Machine-learning estimates, not calculations

Within ML-r²SCAN+rVV10, a film of Ta(110) on Yb(100) is found to have a W_sep of 2.35 J/m^2. a film of PdAs2(110) on Cd(0001) was studied in ML-r²SCAN+rVV10, where its W_sep equals 1.11 J/m^2.